# A fitted model's guesses for known or invented materials (not calculations)

When tetragonal Sr2Re4GaGe3 in P-4m2, No. 115 is calculated with ML-r²SCAN, the shear modulus is 57 GPa.